ML-DFT-r2SCAN gives Pb5(BO3)3(CN) [C2221, no. 20] a mh* of 3.3 m_0.